Machine-learning estimates, not calculations

Within ML-estimated r2SCAN+rVV10, PbFCl-type LaSF (001) on hexagonal YSF (0001) is found to have a work of separation of 0.83 J/m².
Within ML-estimated r2SCAN+rVV10, cubic Laves phase YNi2 (100) on cubic NaF (100) (remark: this method failed a lab check: work of separation) is found to have a work of separation of 0.63 J/m².
fluorite-type DyH2 (110) on cubic BaNbO3 (100) was studied in ML-estimated r2SCAN+rVV10, where its work of separation equals 1.92 J/m².
cubic MgAl2O4 (111) on trigonal ZrSe2 (0001) was studied in ML-estimated r2SCAN+rVV10, where its work of separation equals 0.81 J/m².
Within ML-estimated r2SCAN+rVV10, trigonal Te (10-10) on rhombohedral RbNdO2 (0001) is found to have a work of separation of 0.46 J/m².
Within ML-estimated r2SCAN+rVV10, D0a Cu3Al (100) on cubic Laves phase NdMg2 (111) is found to have a work of separation of 2.36 J/m².
Fm-3m LiBr(100) on R-3m CaCN2(01-12) was studied in ML-estimated r2SCAN+rVV10, where its work of separation equals 0.38 J/m².
Within ML-estimated r2SCAN+rVV10, rhombohedral BaTiO3 (11-20) on monoclinic Cu2SiSe3 (010) is found to have a work of separation of 1.46 J/m².